Estimates for ideal, clean interfaces

crystal & functional & remark & W_sep [J/m²] \\
\hline
Im-3m Na(111) on C2/m Ni3Sn4(100) & ML-r2SCAN+rVV10 & - & 1.43 \\
NdSe(100) on top of Ti₃InN(100) & ML-r2SCAN+rVV10 & - & 2.11 \\
P63/mmc NiAs(10-10) on Pm-3m Sc3InN(110) & ML-r2SCAN+rVV10 & - & 2.66 \\
La₂O₂S(0001) on top of Hf₂N₂S(011̄1) & ML-r2SCAN+rVV10 & - & 1.27 \\
ScRh₃(110) on top of TiAlN₂(001) [rock salt (100)] & ML-r2SCAN+rVV10 & - & 3.46 \\
SrF₂(110) on top of CuGaSe₂(110) & ML-r2SCAN+rVV10 & - & 0.67 \\
Fm-3m Ni(100) on P4132 Nb3Al2C(100) & ML-r2SCAN+rVV10 & - & 4.41 \\
ZrTe₅(010) on top of AlAs(111)A & ML-r2SCAN+rVV10 & this method failed a lab check: work of separation & 0.42 \\
LaRh₂(100) on top of Hf₂Ge(101) & ML-r2SCAN+rVV10 & - & 3.7 \\
Au(111) on Zr-ended Zr2SnC(0001) (211 MAX structure) & ML-r2SCAN+rVV10 & this method has passed no lab check, and failed one on pairs that react & 3.92 \\
K₂Te(111) on top of SrHCl(001) & ML-r2SCAN+rVV10 & - & 0.15 \\
WP₂(111) on top of KHoS₂(101̄4) & ML-r2SCAN+rVV10 & this method failed a lab check: work of separation & 1.04 \\
TaIr₃(111) on top of Fe(100) & ML-r2SCAN+rVV10 & - & 4.55 \\
ScPt(110) on top of Bi(011̄2) & ML-r2SCAN+rVV10 & - & 1.5 \\
Sn(100)/tungsten carbide-type MoC(101̄0) interface & ML-r2SCAN+rVV10 & this method has passed no lab check, and failed one on pairs that react & 1.97 \\
GdTaO₄(001) on top of BaAu₂P₄(001) & ML-r2SCAN+rVV10 & - & 0.84 \\
Pm-3m PaIr3(100) on Pnma YCuS2(100) & ML-r2SCAN+rVV10 & this method failed a lab check: work of separation & 2.16 \\
hexagonal MoS₂(0001) on top of K₃P(101̄0) & ML-r2SCAN+rVV10 & - & 0.48 \\
Ag₂GeO₃(011) on top of ZnF₂(100) & ML-r2SCAN+rVV10 & - & 0.91 \\
Mo₂C(101) on top of Cu₂GeTe₃(010) & ML-r2SCAN+rVV10 & - & 2.56 \\
P63/mmc AlTi4N3(0001) on P-31m Ta2N(0001) & ML-r2SCAN+rVV10 & - & 6.24 \\
Fe(110) on V-ended SrVO3(001) (cubic perovskite structure) & ML-r2SCAN+rVV10 & this method has passed no lab check, and failed one on pairs that react & 2.37 \\
Hf(101̄1) on top of ZnSnP₂(100) & ML-r2SCAN+rVV10 & this method failed a lab check: work of separation & 2.88 \\
SrSnO₃(001) on top of CuGaS₂(101) & ML-r2SCAN+rVV10 & - & 1.37 \\
TaNi₃(010) on top of InTe(100) & ML-r2SCAN+rVV10 & - & 2.81 \\
HfSiS(001) on top of TaSi₂(101̄1) & ML-r2SCAN+rVV10 & - & 0.98 \\
CuZn(110)/N-terminated antiperovskite-type Ti₃AlN(111) interface & ML-r2SCAN+rVV10 & this method has passed no lab check, and failed one on pairs that react & 2.3 \\
LuIr₂(110) on top of Hf₃Ge(100) & ML-r2SCAN+rVV10 & - & 5.05 \\
Cr(111) on top of Mo(110) & ML-r2SCAN+rVV10 & - & 4.37 \\
F-43m BeS(111)A on Pnma CaH2(001) & ML-r2SCAN+rVV10 & - & 1.32 \\
Im-3m Nb(110) on F-43m GaAs(111)A & ML-r2SCAN+rVV10 & this method failed a lab check: work of separation & 2.5 \\
LaMg(100) on top of Na₂Se(110) & ML-r2SCAN+rVV10 & this method failed a lab check: work of separation & 0.7 \\